amorphous (Ti₀.₇₆Zr₀.₂₄)O₂
functional: ML-r²SCAN
remark: a learned potential made the glass
static relative permittivity ε_r: 29.8

amorphous germanium-selenium-sulfur (68 at.% Ge, 11 at.% Se and 21 at.% S)
functional: ML-r2SCAN with HSE06's shift
remark: a learned potential made the glass; this method failed a lab check
predicted Tauc gap energy E_T: 0.52 eV

CaIn₂AuSe₆Cl₈ in C2/c, #15
functional: ML-r2SCAN+rVV10
K_0: 17.4 GPa

BiY3S6 in P21/m, (001) surface, from the bulk band edges
functional: ML-r²SCAN
ionization energy: 5.64 eV

TlV₄Se₅S₃ in Cm, #8
functional: ML-r²SCAN
formation energy from the elements: -0.92 eV per atom

BiSbS in C2/m, #12, (001) surface plane
functional: ML-r2SCAN+rVV10
E_surf: 0.21 J/m2

amorphous Si50Hf21B15Y14 oxynitride with 60% N
functional: ML-r2SCAN with HSE06's shift
remark: a learned potential made the glass; this method failed a lab check
predicted Tauc gap energy E_T: 3.94 eV

Mg3MnTe4 in P21/c
functional: ML-DD-RSH-CAM with spin-orbit coupling
predicted bandgap energy: 3.38 eV

NbSbF10 in P-1
functional: ML-r2SCAN+rVV10
predicted bandgap energy: 5.45 eV

Hf₃Zn₃In₄IrAu₂ in P4mm, #99
functional: ML-PBEsol
intrinsic resistivity at 300 K: 24.5 uOhm cm

amorphous iron-lutetium-germanium (60 at.% Fe, 22 at.% Lu and 18 at.% Ge)
functional: ML-r²SCAN
remark: a learned potential made the glass
formation energy: -0.11 eV per atom

Na2PO2N in Cmc21
functional: ML-r²SCAN
formation energy from the elements: -1.83 eV per atom

gadolinium disilicate in P2₁/c, #14, (111) surface plane, from the bulk band edges
functional: ML-r²SCAN
ionization energy: 7.02 eV

Sr₂FeSbO₆ in R-3, #148
functional: ML-r²SCAN
total (electronic + ionic) dielectric constant: 22.4

RbK4Np3O12 in Im-3m
functional: ML-r²SCAN
K_0: 88 GPa

amorphous Si-K-P-Na-O (cation ratio Si:K:P:Na = 60:23:10:7)
functional: ML-r2SCAN with HSE06's shift
remark: a learned potential made the glass; this method failed a lab check
predicted Tauc gap energy E_T: 6.42 eV

strontium sulphate in Pnma, #62, chlorine on the oxygen site
functional: ML-DD-RSH-CAM
remark: further charges may be stable
trap level E_t − E_v (0/-1): 5.64 eV

BaBe₆In₄O₂₀ in P1, #1
functional: ML-r²SCAN
ε_∞ (r2SCAN): 3.36

Ba₄Y₂Cu₂₀PdO₂₂ in R3m, #160
functional: ML-r²SCAN
K_0: 104 GPa

Sc₂Ti₆N₇ in Fm-3m, #225, (331) surface plane
functional: ML-r²SCAN
E_vac − E_F: 2.99 eV

amorphous iron-barium-silicon-boron (59 at.% Fe, 19 at.% Ba, 10 at.% Si and 12 at.% B)
functional: ML-r²SCAN
remark: a learned potential made the glass
mass density: 5.66 g/cm3

Y₂AgTiS₅ in Cmc2₁, #36
functional: ML-r²SCAN
remark: without LO-TO splitting
ω_max(Γ): 366 cm^-1

Na₂Si₂S₅ in Cmcm, #63
functional: ML-r2SCAN+rVV10
hole effective mass: 2.27 mₑ

amorphous (Si₀.₇₃Zr₀.₂₇)O₂
functional: ML-r2SCAN+rVV10
remark: a learned potential made the glass
elastic modulus: 69 GPa

Y (0001)/ML GeS contact
functional: ML-r2SCAN+rVV10 with HSE06 band edges
remark: this method failed a lab check
n-type SBH: 1.15 eV

CrAsO4 in P21/c
functional: ML-HSE06
electronic dielectric constant: 3.76

Na₂CdF₄ in Fd-3m, #227, (210) surface plane
functional: ML-r²SCAN
E_surf: 0.57 J/m2

amorphous silicon-tellurium-sulfur (16 at.% Si, 7 at.% Te and 77 at.% S)
functional: ML-r2SCAN+D3
remark: a learned potential made the glass
formation energy: -0.27 eV per atom

BiSiTe₃ in R-3, #148, nitrogen on the tellurium site
functional: ML-r2SCAN+rVV10 with HSE06 band edges
remark: further charges may be stable
trap level E_t − E_v (0/-1): 0.00 eV

Li2ZnSiO4 in Pmn21
functional: ML-r²SCAN
remark: without LO-TO splitting
ω_max(Γ): 926 cm^-1

Os(0001) on Sr-ended SrHfO3(010) (orthorhombic perovskite structure)
functional: ML-r2SCAN+rVV10
remark: this method failed a lab check
W_sep: 0.96 J/m2

amorphous GeSe₇S₂
functional: ML-r2SCAN with HSE06's shift
remark: a learned potential made the glass; this method failed a lab check
predicted Tauc gap energy E_T: 1.71 eV